Compound	Theory	Remark	Result
orthorhombic Te2SO7(010) deposited on cubic SrO(100)	ML-r2SCAN+rVV10 with HSE06 band edges	-	valence band offset Ev(Te2SO7) − Ev(SrO) -3.5 eV
orthorhombic CaCl2(110) deposited on orthorhombic GdGaO3(100)	ML-r2SCAN+rVV10 with HSE06 band edges	4f levels left out	valence band offset Ev(CaCl2) − Ev(GdGaO3) 0.1 eV
tetragonal HgCdTe2(100) [zincblende (110)] deposited on cubic CuCl(110)	ML-r2SCAN+rVV10 with HSE06 band edges	-	valence band offset Ev(HgCdTe2) − Ev(CuCl) 0.3 eV
rhombohedral AlF3(11-20) deposited on cubic CdTe(110)	ML-r2SCAN+rVV10 with HSE06 band edges	-	valence band offset Ev(AlF3) − Ev(CdTe) -6.8 eV
cubic SrSe(100) deposited on rhombohedral KLaTe2(0001), coincidence cell 2	ML-r2SCAN+rVV10 with HSE06 band edges	-	valence band offset Ev(SrSe) − Ev(KLaTe2) -1.7 eV
monoclinic PbTi3O7(100) deposited on rhombohedral Al2O3(0001)	ML-r2SCAN+rVV10 with HSE06 band edges	-	valence band offset Ev(PbTi3O7) − Ev(Al2O3) 0.8 eV
trigonal La2O2Se(01-11) deposited on cubic CrN(100)	ML-r2SCAN+rVV10 with HSE06 band edges	-	valence band offset Ev(La2O2Se) − Ev(CrN) -1.0 eV
cubic Rb2PbCl6(110) deposited on cubic RbCaF3(100)	ML-r2SCAN+rVV10 with HSE06 band edges	-	valence band offset Ev(Rb2PbCl6) − Ev(RbCaF3) 0.8 eV
trigonal MgBr2(0001) deposited on trigonal Nd2O2S(0001)	ML-r2SCAN+rVV10 with HSE06 band edges	4f levels left out	valence band offset Ev(MgBr2) − Ev(Nd2O2S) -2.4 eV
orthorhombic Ca2Si(001) deposited on rhombohedral KBrO3(11-20)	ML-r2SCAN+rVV10 with HSE06 band edges	-	valence band offset Ev(Ca2Si) − Ev(KBrO3) 3.3 eV
monoclinic HfSe3(001) deposited on cubic BeSe(111)A, coincidence cell 2	ML-r2SCAN+rVV10 with HSE06 band edges	-	valence band offset Ev(HfSe3) − Ev(BeSe) -0.4 eV
trigonal PbSb2O6(11-20) deposited on orthorhombic CsPbBr3(010)	ML-r2SCAN+rVV10 with HSE06 band edges	-	valence band offset Ev(PbSb2O6) − Ev(CsPbBr3) -1.8 eV